Task: estimate the ML-r2SCAN+rVV10 result for amorphous Ti62Ge30Ir8 oxide (remark: a learned potential made the glass).
Answer: elastic modulus 93 GPa